Surrogate-model predictions for real and hypothetical materials

With ML-r2SCAN+rVV10, we obtain for B4H4AgN4O6 (Pmna) an elastic shear modulus of 21 GPa.
Calculations on the (001) surface of ZrNpFe4Ge4 (Pmmm) with ML-r²SCAN yield a work function φ of 3.3 eV.
With ML-r2SCAN+rVV10, we obtain for orthorhombic CdCu2TcCl7 (#62) a hole effective mass mp* of 8 m_0.
With ML-r²SCAN, we obtain for orthorhombic La7Al4Ge6 (#67) an E_f of -0.8 eV atom⁻¹.
With ML-r2SCAN+rVV10 with HSE06 band edges, we obtain for a SrTl(110) [Pm-3m]/GaSe(0001) [P-6m2] stack (remark: this method failed a lab check) a ΦBn of 0.2 eV.
Calculations on a CuPd(110) coating on YTaO4(−111) (M′-fergusonite type) with ML-r2SCAN+rVV10 with HSE06 band edges yield a ΦBn of 2.2 eV.
Calculations on the (0 0 1) facet of monoclinic Y2FeB5Ir4Ru2 (#11) with ML-r²SCAN yield a surface energy per unit area of 2.3 J m-2.
With ML-r²SCAN, we obtain for the (0 0 1) facet of monoclinic PbMgCrF7 (#13) a surface energy per unit area of 0.5 J m-2.
Calculations on tetragonal Hf3Ti2ZnFe11N (#99) with ML-r²SCAN yield an E_f of -0.3 eV atom⁻¹.
With ML-r2SCAN+rVV10, we obtain for 1L α-In2Se3 (tetrahedral In down)/HfTe2 an unrelaxed separation energy per unit area of 0.3 J m-2.
With ML-r2SCAN+rVV10 with HSE06 band edges, we obtain for SrZrO3(100) [Pm-3m]/BaF2(110) [Fm-3m] an Ev(SrZrO3) - Ev(BaF2) of 3.3 eV.
Calculations on oxygen vacancy diffusion in trigonal Sm2O2(TiN2) (#164) (ion charge: -2, path: the easiest) with ML-HSE06 on a learned potential's paths yield a migration energy of 0.8 eV.